Calculated results with some random noise added

{"compound": "YF3", "space_group": "Pnma", "system": "Li migration by the interstitial mechanism, orthorhombic, charge +1", "method": "approximate r2SCAN", "migration barrier along [0 1 0] [eV]": 0.96}
{"compound": "diamond cubic Si", "space_group": "Fd-3m", "system": "interstitial F next to interstitial F", "method": "approximate HSE06", "association energy for Fᵢ[+] + Fᵢ[+] -> (Fᵢ–Fᵢ)[2+] (positive means attraction) [eV]": -0.66}
{"compound": "low quartz (SiO₂)", "system": "Sn–B complex (Sn_{Si}–B_{Si})", "method": "approximate HSE06", "remark": "the host may rearrange around B_Si–Sn_Si(-3); B_Si–Sn_Si(-3) may not be converged", "association energy for B_{Si}[-] + Sn_{Si}[-] + e⁻ -> (B_{Si}–Sn_{Si})[3-] (positive means attraction) [eV]": 0.73}
{"compound": "Al₂O₃ (aluminum oxide)", "space_group": "R-3c", "system": "Ag diffusing interstitially, corundum, doubly positive, unpaired electrons: 1", "method": "approximate r2SCAN", "E_mig for 3D diffusion [eV]": 2.5}
{"compound": "HfSiO₄", "space_group": "I4₁/amd", "system": "diffusion of the Cl_{O}-Vac_{O} complex, zircon-type, singly positive", "method": "approximate r2SCAN", "remark": "At the highest saddle the closed shell isn't the lowest electronic state", "E_mig for 3D diffusion [eV]": 4.41}
{"compound": "Si₃N₄", "space_group": "P6₃/m", "system": "Ar diffusing interstitially, β-phase, net charge 0", "method": "approximate HSE06", "migration barrier along [0 0 1] [eV]": 0.23}
{"compound": "HfO₂ (hafnium oxide)", "space_group": "Pca2₁", "system": "Y–C complex (Y_{Hf}–C_{O})", "method": "approximate HSE06", "association energy for Fermi energy at mid-gap (positive means attraction) [eV]": 0.76}
{"compound": "wurtzite AlN", "space_group": "P63mc", "system": "Zn on Al's site next to a vacancy of N", "method": "approximate HSE06", "association energy for Zn_{Al}[-] + Vac_{N}[0] -> (Zn_{Al}–Vac_{N})[-] (positive means attraction) [eV]": 0.76}
{"compound": "ordered Hf₀.₅Zr₀.₅O₂", "space_group": "Pc", "system": "N–N complex (N_{O}–N_{O}), alloy with ordered site occupancy", "method": "approximate HSE06", "remark": "N_O–N_O(+4) may not be converged", "trap depth Ec − Et (4+/3+) [eV]": 3.6}
{"compound": "4H-SiC", "system": "Be–B complex (Be_{Si}–B_{Si})", "method": "approximate HSE06", "association energy for neutral defects (positive means attraction) [eV]": 0.39}
{"compound": "β-Ga₂O₃", "space_group": "C2/m", "system": "Sn–Li complex (Sn_{Ga}–Li_{Ga})", "method": "approximate HSE06", "trap level Et − Ev (0/-) [eV]": 1.28}
{"compound": "tetragonal GeO₂", "system": "H–vacancy complex (Hᵢ–Vac_{Ge})", "method": "approximate HSE06", "remark": "the host may rearrange around v_Ge–H_i(0); v_Ge–H_i can rearrange into a lower defect", "trap level Et − Ev (0/2-) [eV]": 1.38}
{"compound": "zincite (ZnO)", "system": "S–N complex (S_{O}–N_{O})", "method": "approximate HSE06", "remark": "N_O–S_O(+4) may not be converged; N_O–S_O can rearrange into a lower defect; the host may rearrange around N_O(+3)", "association energy for N_{O}[3+] + S_{O}[0] + h⁺ -> (N_{O}–S_{O})[4+] (positive means attraction) [eV]": 1.14}
{"compound": "monoclinic ZrO₂", "system": "Sr–Ge complex (Sr_{Zr}–Ge_{Zr})", "method": "approximate HSE06", "association energy for Ge_{Zr}[0] + Sr_{Zr}[2-] -> (Ge_{Zr}–Sr_{Zr})[2-] (positive means attraction) [eV]": 0.45}
{"compound": "InGaZnO4", "space_group": "P2/m", "system": "vacancy of O next to a vacancy of Zn, an ordered alloy", "method": "approximate HSE06", "trap level Et − Ev (+/0) [eV]": 0.96}
{"compound": "GaP (gallium phosphide)", "space_group": "F-43m", "system": "Ge diffusing interstitially, zinc-blende, doubly positive", "method": "approximate r2SCAN", "E_mig for 3D diffusion [eV]": 1.28}
{"compound": "Ge", "space_group": "Fd-3m", "system": "Mo diffusing interstitially, diamond-cubic, singly positive, unpaired electrons: 1", "method": "approximate HSE06", "remark": "The search reached its limit of time before it had tried every likely hop, so a lower path is likelier than usual; The program warned of excitonic_instability at the lowest form or on the highest hop, so an electronic state may not be the lowest; If the spin changes on the way, to 3 unpaired electrons, the barrier in r2SCAN could be as low as 0.68 eV; If the spin changes on the way, to 5 unpaired electrons, the barrier in r2SCAN in the smaller cell could be as low as 0.83 eV", "E_mig for 3D diffusion [eV]": 0.69}
{"compound": "bixbyite Y₂O₃", "system": "O–H complex (Oᵢ–Hᵢ)", "method": "approximate HSE06", "trap level Et − Ev (2+/+) [eV]": 0.68}
{"compound": "sinoite (Si₂N₂O)", "system": "O–C complex (O_{N}–C_{N})", "method": "approximate HSE06", "remark": "C_N–O_N(0) has rearranged away from the named sites", "association energy for neutral defects (positive means attraction) [eV]": 3.2}
{"compound": "hexagonal La₂O₃", "system": "F–Al complex (F_{O}–Al_{La})", "method": "approximate HSE06", "association energy for Fermi level at the host's own trapped hole's level (positive means attraction) [eV]": 0.01}
{"compound": "α-SnO", "space_group": "P4/nmm", "system": "Ga on Sn's site next to K on Sn's site", "method": "approximate HSE06", "association energy for Ga_{Sn}[-] + K_{Sn}[-] -> (Ga_{Sn}–K_{Sn})[2-] (positive means attraction) [eV]": 0.09}
{"compound": "GaN (gallium nitride)", "space_group": "P6₃mc", "system": "Pd diffusing interstitially, wurtzite, doubly positive, unpaired electrons: 2", "method": "approximate r2SCAN", "remark": "If the spin changes on the way, to 0 unpaired electrons, the barrier in r2SCAN could be as low as 0.41 eV; If the spin changes on the way, to 0 unpaired electrons, the barrier in HSE06 could be as low as 0.44 eV", "E_mig within the (0 0 1) plane [eV]": 0.05}